A fitted model's guesses for real and hypothetical materials (not simulated directly).

ML-r2SCAN shifted to the HSE06 gap run on Gd2CaTiO6 (P21/c) finished: predicted onset above band gap = 0.11 eV
ML-r²SCAN run on Au3Ba4Ni (No. 25) finished: colour CIELAB (L*) = 74